Ca2CuSn2As (R3m); ML-DD-r2SCANH with spin-orbit coupling; DD-r²SCANH direct–fundamental gap difference Eg,dir − Eg: 0.42 eV
Li3CaTb3Mg2F18 (Cc, No. 9); ML-DD-r2SCANH with spin-orbit coupling (remark: 4f levels left out); DD-r²SCANH direct–fundamental gap difference Eg,dir − Eg: 0.01 eV
BaLa4Si3O13 (P63, No. 173); ML-DD-r2SCANH with spin-orbit coupling; DD-r²SCANH direct–fundamental gap difference Eg,dir − Eg: 0.02 eV
Sr4BeSi3B2O14 (P1, No. 1); ML-DD-r2SCANH with spin-orbit coupling; DD-r²SCANH direct–fundamental gap difference Eg,dir − Eg: 0.13 eV
Sr2MgAsP (Cmc21, No. 36); ML-DD-r2SCANH with spin-orbit coupling; DD-r²SCANH direct–fundamental gap difference Eg,dir − Eg: 0.05 eV
Be2TaN3 (Amm2, No. 38); ML-DD-r2SCANH with spin-orbit coupling; DD-r²SCANH direct–fundamental gap difference Eg,dir − Eg: 0.31 eV
Si3Bi2N6 (I-43m, No. 217); ML-DD-r2SCANH; DD-r²SCANH direct–fundamental gap difference Eg,dir − Eg: 0.05 eV
Y3Er2V3SeO18 (P21); ML-DD-r2SCANH with spin-orbit coupling (remark: 4f levels left out); DD-r²SCANH direct–fundamental gap difference Eg,dir − Eg: 0.02 eV